formula & space group & system & functional & remark & result \\
\hline
Pt(001) on LiTaO3(11−20) (lithium niobate structure) & - & - & ML-r2SCAN+rVV10 & this method failed a lab check & work of separation 1.40 J/m² \\
β-Ga2O3/β-Al0.25Ga1.75O3 on β-Al0.75In0.25GaO3(001) & - & - & an ML model of a dielectric-dependent hybrid + SOC & this method failed a lab check & hole barrier from the first layer into the second -0.01 eV \\
Zr7Ga4 & P-6m2 & (10-13) surface & ML-r2SCAN & - & surface energy 1.81 J/m² \\
MgO$_2$H$_2$(0001) on top of hexagonal cobalt(0001), lattice match 2 & - & - & ML-r2SCAN+rVV10 & this method failed a lab check & work of separation 0.38 J/m² \\
SrV$_3$B$_2$ & P6/mmm & - & ML-r2SCAN & - & mean linear thermal expansion at 300 K 9.0 ppm/K \\
TeCuZnS$_3$ & P2$_1$2$_1$2$_1$ & - & ML-r2SCAN & - & mean electron effective mass 1.95 electron masses \\
copper(001)/TiAl-terminated Ti$_3$AlN(001) stack & - & - & ML-r2SCAN+rVV10 & this method failed a lab check & work of separation 3.28 J/m² \\
amorphous Lu55H45 at 1.469 g/cm³ & - & - & ML-r2SCAN+rVV10 & a learned potential made the glass & formation energy -0.67 eV/atom \\
amorphous Mo91Co9 oxide & - & - & ML-r2SCAN & a learned potential made the glass & static dielectric constant 13.3 \\
amorphous Mg0.9Hf0.1O1.1 on 4H-SiC & - & - & ML-r2SCAN with hybrid band edges & a learned potential made the glass; this method failed a lab check & electron barrier -0.03 eV \\
Ta2RhCu & C2/m & - & ML-r2SCAN & - & estimated band gap 0.00 eV \\
melt-quenched amorphous Ga$_{0.08}$As$_{0.45}$Se$_{0.08}$S$_{0.39}$ & - & - & an ML model of a learned potential & - & density 3.63 g/cm³ \\